Estimates from a network trained on simulations for materials that may not exist

* Re$_{2}$IrB$_{6}$ (No. 59): ML-DFT-r2SCAN predicted VBM–CBM gap 0.00 eV